compound; symmetry; system; functional; result
WU₂O₉; P2₁/m; temperature: 300 K; ML-r²SCAN+rVV10; tunnelling percent of conductivity 11.3
TlNdSi2S7; P21/c; (010) surface; ML-r²SCAN+rVV10; filled surface states above valence top 0.297 eV
Ni₂Cu₃Nb₂La₂Sb₅; Pmmm; -; ML-r2SCAN meta-GGA; cohesive energy 4.45 eV/atom
ordered Mg₀.₅Zn₀.₅S; Cm; temperature: 300 K; ML-r2SCAN meta-GGA; median lifetime (heat carriers) 47 ps
C₁₂H₆Li₂Se₄; P2₁/c; -; ML-r²SCAN+rVV10; estimated least direct gap slope with log volume 0.76 eV
Pd₂RhCa₃Sr₃; Pnma; -; ML-r2SCAN meta-GGA; magnetic moment 0.001 μB/atom
F-43m SiGe(110) on Pnma LaYO3(110); -; -; ML-r²SCAN+rVV10 with HSE06 band edges; conduction offset (film less substrate) -1.85 eV
Co₇Ga₃Zn₂₁Al₉; Imm2; -; ML-r2SCAN meta-GGA; states at Fermi level 0.225 per eV per atom